Machine-learning estimates, not calculations

α-quartz SiO2, Sn on the Si site next to a missing O atom by ML-HSE06 → energy gain upon Sn_Si(0) + v_O(0) → Sn_Si–v_O(0) 1.89 eV
diamond (C), complex of Sn at a site normally held by C and Au at a site normally held by C at nearest-neighbour separation by ML-predicted HSE06 → binding energy of the pair in charge state -1 2.87 eV
Hf0.5Zr0.5O2 in hafnia's polar orthorhombic form, with Hf and Zr in alternate (001) planes, Y_Hf-F_i pair by ML-estimated HSE06 → binding energy for Y_Hf(-1) + F_i(-1) → Y_Hf–F_i(-2) 0.22 eV
β-Ga2O3, Sn_Ga-C_i complex by ML-HSE06 → energy released by the reaction Sn_Ga(+1) + C_i(0) → Sn_Ga–C_i(+1) 0.07 eV